formula & space group & functional & refractive index n (λ = 589 nm) \\
\hline
MgSr$_{3}$GeN$_{4}$ & #52 & ML-r2SCAN shifted to the HSE06 gap & 2.37 \\